Output of a DFT surrogate for materials that may not exist (not calculations)

ML-DFT-r2SCAN run on La3NiIn [C2/m] finished: modulus of rigidity = 14.8 GPa
ML-DFT-r2SCAN run on trigonal Ac2ZrAs3 (actinium zirconium arsenide) [P-3m1, No. 164] finished: modulus of rigidity = 47.4 GPa
ML-DFT-r2SCAN run on cubic NbTlTe (niobium thallium telluride) [F-43m, No. 216] finished: modulus of rigidity = 25.5 GPa
ML-DFT-r2SCAN run on Ac2CrAuC [Pbam] finished: modulus of rigidity = 32.6 GPa
ML-r2SCAN+rVV10 run on C8H13CdCl2N5O4 [P-1] finished: modulus of rigidity = 7.2 GPa
ML-DFT-r2SCAN run on orthorhombic ZrTi2Zn2Rh3Sn3 [Imm2, No. 44] finished: modulus of rigidity = 45.5 GPa
ML-r2SCAN+U run on orthorhombic BiZnTaO6 (bismuth zinc tantalum oxide) [Imm2, No. 44] finished: modulus of rigidity = 70 GPa
ML-DFT-r2SCAN run on tetragonal Ti3MgC4 (titanium magnesium carbide) [I4/mmm, No. 139] finished: modulus of rigidity = 153 GPa